Rough figures, taken from calculations and perturbed at random

monoclinic HfO2 [P21/c], complex of Ca occupying one Hf site and the F interstitial at nearest-neighbour separation by approximate HSE06 (remark: Ca_Hf–F_i(-1) can rearrange into a lower defect; the host may rearrange around Ca_Hf–F_i(-1); Ca_Hf–F_i can rearrange into a lower defect) => -1/-3 level, VBM-referenced 1.7 eV
wurtzite GaN [P63mc], B on the Ga sublattice paired with the Be interstitial at nearest-neighbour distance by approximate HSE06 => binding energy for all-neutral constituents 1.7 eV